Estimates, from a fitted model

ML-estimated atomic volume [Å³]:
Cl1 Cr1 H4 N6 O2 11.8
Cr1 K1 O4 Rb1 18.0
Dy1 Ge2 Pd2 17.9
As1 Au7 Zn4 16.7
Ga3 In3 O12 Sc2 11.8
Au2 O2 Tl1 17.4
Ba2PrReO6 15.3
Tb0.6Dy0.4Ge2Au 19.7
Ir1 Nd1 O6 Sr2 14.2
Mn2SrGa 22
F3 K1 Ni1 O6 Tl4 14.4
Ce6 Ir4 Re6 Sc13 22
Dy2 Hf1 I12 K2 43
H3 Na1 Pd1 9.9
In6Te0.9Se0.1O12 12.2
RbCaSb 40
AgEuMo2O8 14.1
FeAg2H6C4N2F6 11.6
Mn1 Mo1 O6 Te1 13.6
Zn2.82Cd0.18N2 11.8
NaSr4B3O9 13.0
Ge1 Te3 31
SbC2S3NF8 17.0
TaH4C4O6F 11.3
Cd1 N1 Zn3 14.9
Ce0.99La0.01Zn3Ga4Ge12 20
Ba2 Cl1 F7 Mg2 (space group P2_1/m) 15.5
CoLaP0.25As0.75O5 12.9
SrLiPO4 12.4
Au1 Br4 C5 Te4 26
MgNi 14.4
K2ZnSnTe4 33